Learned estimates of DFT results for possibly hypothetical materials (not first-principles results)

[ML-HSE06] tristrontium diantimonide in #164, point defect Cr_Sr (remark: further charges may be stable): (+/0) charge transition level above the VBM = 0.10 eV
[ML-DD-RSH-CAM] Ba2Ge3O8 in #12, point defect H_i (remark: further charges may be stable): (+/0) charge transition level above the VBM = 5.52 eV
[ML-DD-RSH-CAM] Cu2GaBS4 in I-4, interstitial H (remark: further charges may be stable): (+/0) charge transition level above the VBM = 1.41 eV
[ML-r2SCAN with HSE06 band edges] C6H6N2O4 in Pc, interstitial N (remark: further charges may be stable): (+/0) charge transition level above the VBM = 1.21 eV